Estimates from a network trained on simulations for possibly hypothetical materials (not simulated directly)

[ML-r2SCAN with HSE06 band edges] interface between YGa and InP(100) (remark: this method failed a lab check): n-type SBH = 0.10 eV
[ML-r2SCAN with HSE06 band edges] WB2 on AlGaN2(0001) (remark: this method failed a lab check): n-type SBH = 2.31 eV
[ML-r2SCAN with HSE06 band edges] interface between NbSi2 and diamond(110) (remark: this method failed a lab check): n-type SBH = 4.30 eV
[ML-r2SCAN with HSE06 band edges] interface between ScB2 and Si(100), with segregated S (remark: this method failed a lab check): n-type SBH = 0.32 eV
[ML-r2SCAN with HSE06 band edges] NbAu2 on Si(110) (remark: this method failed a lab check): n-type SBH = 0.57 eV
[ML-r2SCAN with HSE06 band edges] interface between RhSb and GaN(10-10) (remark: this method failed a lab check): n-type SBH = 1.30 eV
[ML-r2SCAN with HSE06 band edges] interface between ScIr and H-terminated diamond(110) (remark: this method failed a lab check): n-type SBH = 4.78 eV
[ML-r2SCAN with HSE06 band edges] interface between LaPd3 and Ga2AsSb(110) (remark: this method failed a lab check): n-type SBH = 0.16 eV
[ML-r2SCAN with HSE06 band edges] interface between PdSn and Si(110) (remark: this method failed a lab check): n-type SBH = 0.63 eV
[ML-r2SCAN with HSE06 band edges] ScNi on β-Ga2O3(100) (remark: this method failed a lab check): n-type SBH = -0.02 eV
[ML-r2SCAN with HSE06 band edges] interface between LaS and O-terminated diamond(110) (remark: this method failed a lab check): n-type SBH = 3.31 eV
[ML-r2SCAN with HSE06 band edges] interface between TiNi2Ga and diamond(100) (remark: this method failed a lab check): n-type SBH = 4.06 eV
[ML-r2SCAN with HSE06 band edges] Cu2As on Si(001), with segregated Al (remark: this method failed a lab check): n-type SBH = 0.46 eV
[ML-r2SCAN with HSE06 band edges] interface between ScRu and Si(100), with segregated Hf (remark: this method failed a lab check): n-type SBH = 0.25 eV
[ML-r2SCAN with HSE06 band edges] interface between Sc5Sn3 and β-Ga2O3(001) (remark: this method failed a lab check): n-type SBH = -0.09 eV
[ML-r2SCAN with HSE06 band edges] interface between ZrGa2 and GaAs(100) (remark: this method failed a lab check): n-type SBH = 0.51 eV
[ML-r2SCAN with HSE06 band edges] interface between ErZn12 and O-terminated diamond(110) (remark: this method failed a lab check; 4f levels left out): n-type SBH = 3.74 eV
[ML-r2SCAN with HSE06 band edges] interface between ScRh and GaN(0001) (remark: this method failed a lab check): n-type SBH = 0.71 eV
[ML-r2SCAN with HSE06 band edges] interface between NbIr and Si(111), with segregated Mg (remark: this method failed a lab check): n-type SBH = 0.51 eV
[ML-r2SCAN with HSE06 band edges] interface between ScNi2Ga and 3C-SiC(100) (remark: this method failed a lab check): n-type SBH = 0.42 eV
[ML-r2SCAN with HSE06 band edges] interface between LuSi and F-terminated diamond(111) (remark: this method failed a lab check): n-type SBH = 0.54 eV
[ML-r2SCAN with HSE06 band edges] ErGa3 on InGaAs2(110) (remark: this method failed a lab check; 4f levels left out): n-type SBH = -0.18 eV
[ML-r2SCAN with HSE06 band edges] La2Ni3 on Si(001) (remark: this method failed a lab check): n-type SBH = 0.31 eV
[ML-r2SCAN with HSE06 band edges] interface between Zr2Ni and AlN(10-10) (remark: this method failed a lab check): n-type SBH = 2.56 eV